Surrogate-model predictions

compound & method & remark & result \\
\hline
TiN(001) on SrF2(111) (fluorite structure) & estimated r2SCAN+rVV10 & this method failed a lab check: a work of adhesion's change between two substrates & reversible work per unit area to separate the interface into two free surfaces 0.53 J m-2 \\
P4/mmm CuAu(110) on I4/mmm Gd2BiO2(001) & estimated r2SCAN+rVV10 & - & work per unit area to separate the interface into two free surfaces 2.57 J m-2 \\
film of SrTiO3(110) on CsICl2(01-12) & estimated r2SCAN+rVV10 & - & work per unit area to separate the interface into two free surfaces 0.42 J m-2 \\
film of Ag2F(01-11) on WC(10-10) & estimated r2SCAN+rVV10 & - & work per unit area to separate the interface into two free surfaces 1.63 J m-2 \\